According to ML-DFT (r2SCAN), tetragonal Cr<sub>2</sub>Ge<sub>3</sub>CN in I4/mmm has a log-log slope of magnetic moment versus volume of 1.5.
According to ML-DFT (r2SCAN), rhombohedral Y<sub>2</sub>CoAu<sub>3</sub> in R-3m has a log-log slope of magnetic moment versus volume of 0.9.
At the ML-DFT (r2SCAN) level, monoclinic SrBa<sub>2</sub>MgF<sub>8</sub> in P2/m shows an E of 70 GPa.
At the ML-r2SCAN+rVV10 level, LiH(100) deposited on Rb<sub>2</sub>O(110), coincidence cell 3 shows a shortest distance across the interface of 1.8 angstrom.
At the ML-r2SCAN shifted to the HSE06 gap level, LiLa3GeS7 in P63 shows a predicted absorption threshold measured from the band-gap energy of 0.46 eV.
At the ML-r2SCAN with spin–orbit coupling level, cubic Fr<sub>2</sub>TiAt<sub>6</sub> in Fm-3m shows a valence-band spin-splitting coefficient α of 0.000 eV Å.
At the ML-r2SCAN+rVV10 level, orthorhombic GeF<sub>4</sub> (germanium tetrafluoride) in Cmmm shows a predicted direct-gap volume deformation potential a<sub>V</sub> of 0.5 eV.
According to ML-HSE06 with spin–orbit coupling, the AlAs<sub>1−x</sub>Sb<sub>x</sub> (x = 0.75)–In<sub>0.4375</sub>Al<sub>0.5625</sub>As<sub>0.875</sub>Sb<sub>0.125</sub> heterointerface, (110) orientation, at the in-plane lattice constant of Ge has a predicted bandgap of AlAs<sub>0.25</sub>Sb<sub>0.75</sub> of 0.6 eV.